Fr2Te3 (Pnma), substitutional P on the Te site, Δμ at the growth limit of lowest defect ΔHf
functional: ML-r2SCAN+rVV10 with HSE06 band edges
remark: further charges may be stable
defect formation energy ΔHD,q (q = -1, EF = EV): 2.09 eV

Sc2S3 (C2/m), substitutional Ca on the Sc site, Δμ at the growth limit of lowest defect ΔHf
functional: ML-r2SCAN with HSE06 band edges
remark: further charges may be stable
defect formation energy ΔHD,q (q = -1, EF = EV): 1.60 eV